Learned estimates of DFT results for materials that may not exist.

We ran ML-r2SCAN+rVV10 on a PtS2(0001)/LaScO3(100) junction (remark: this method failed a lab check) and found that its work of separation is 0.4 J m⁻².
When a NbRu(101)/SrCN2(01-12) junction is calculated with ML-r2SCAN+rVV10 (remark: this method failed a lab check), the work of separation is 1.3 J m⁻².
We ran ML-r2SCAN+rVV10 on a LaRh(010)/ScAuSn(100) junction (remark: this method failed a lab check) and found that its work of separation is 1.8 J m⁻².
We ran ML-r2SCAN+rVV10 on a Ni3Se2(10-11)/InSbS3(001) junction (remark: this method failed a lab check) and found that its work of separation is 0.4 J m⁻².
When a Ta2O5(100)/ZrGe2(001) junction is calculated with ML-r2SCAN+rVV10 (remark: this method failed a lab check), the work of separation is 1.1 J m⁻².
We ran ML-r2SCAN+rVV10 on Pn-3m Cu2O(111) on C2/c Ba2ZnO3(001) (remark: this method failed a lab check) and found that its work of separation is 1.4 J m⁻².
We ran ML-r2SCAN+rVV10 on I4/m Nb5Se4(100) on Cmcm FeAl6(111) (remark: this method failed a lab check) and found that its work of separation is 1.1 J m⁻².
We ran ML-r2SCAN+rVV10 on a V3Sn(100)/SiTe2(0001) junction (remark: this method failed a lab check) and found that its work of separation is 2.4 J m⁻².
When Immm RbO(001) on F-43m GaN(110) is calculated with ML-r2SCAN+rVV10 (remark: this method failed a lab check), the work of separation is 0.4 J m⁻².
When a Fe(110)/ZnAl2O4(100) junction is calculated with ML-r2SCAN+rVV10 (remark: this method failed a lab check), the work of separation is 2.4 J m⁻².
When a rhombohedral MoS2(0001)/Mg2Sn(111) junction is calculated with ML-r2SCAN+rVV10 (remark: this method failed a lab check), the work of separation is 0.5 J m⁻².
When a TaB2(10-11)/SrO(100) junction is calculated with ML-r2SCAN+rVV10 (remark: this method failed a lab check), the work of separation is 1.0 J m⁻².
We ran ML-r2SCAN+rVV10 on a Li(110)/SnO2(100) junction (remark: this method failed a lab check) and found that its work of separation is 3.5 J m⁻².
When a V(110)/Cs2PtCl6(100) junction is calculated with ML-r2SCAN+rVV10 (remark: this method failed a lab check), the work of separation is 1.0 J m⁻².
We ran ML-r2SCAN+rVV10 on an Ag(100)/GaSb(110) junction (remark: this method failed a lab check) and found that its work of separation is 1.2 J m⁻².
We ran ML-r2SCAN+rVV10 on a MoGe2(101)/BaAg5(11-21) junction (remark: this method failed a lab check) and found that its work of separation is 2.0 J m⁻².